GaAgSiTe4 (I-4) was studied in ML-GGA-PBEsol, where its K_0 equals 33.5 GPa. The (100) surface of Rh2RuBa (Pmm2) was studied in ML-r²SCAN, where its vacuum work function equals 2.53 eV. amorphous Ge11N16Te73 (at.%) was studied in ML-r²SCAN+rVV10 (remark: a learned potential made the glass), where its energy of formation from the elements equals 0.06 eV/atom. A (101) slab of WFe2Zn2O7 (P1) was studied in ML-r²SCAN+U, where its specific surface energy equals 0.80 J m⁻².